Estimates, from a fitted model

For each compound: ML-estimated tensile modulus [GPa]; ML-estimated modulus of compression [GPa]; ML-estimated Debye temperature Θ_D [kelvins]
Al2Ta3 = 268, 184, 356
As5Os12 = 288, 282, 325
Co2MnSb2Ti = 157, 114, 351
C3CaTiW = 283, 175, 510
La3Sn3Y8 = 69, 47.3, 219
La2MgSi2 = 107, 65, 335
La6Si7Pt16 = 142, 154, 248
AsBi3Li9Nb2Sn = 70, 43.4, 248
CoFePd = 173, 175, 353
Ti5Ga1.78Ge1.22 = 184, 125, 436
C3HfTiW = 480, 285, 610
H4C2IF2 (P2_1/c) = 9.8, 8.2, 168
GaO2Rb = 85, 74, 342
GaPd5 = 156, 180, 287
terbium(III) telluride = 69, 54, 203
TaSbCr2O8 = 287, 195, 571
Ba2CPd = 39.2, 38.5, 162
CHfO4 = 213, 192, 529
NaVCoO4 = 98, 79, 454
ClInNO4Sb = 48.2, 37.9, 241
Ti0.6204Zr0.0396Ta0.33V0.01C = 493, 267, 717
C4NNb3Ti2 = 484, 279, 777
BaFe2As1.02P0.98 (I4/mmm) = 122, 76, 340
CSV2 = 270, 198, 601